Estimates for ideal, clean interfaces

Compound; Method; Work of separation (WoS) [J/m²]
Bi(0001) (R-3m) deposited on Sc2C(0001) (P-3m1); ML-r²SCAN+rVV10; 1.45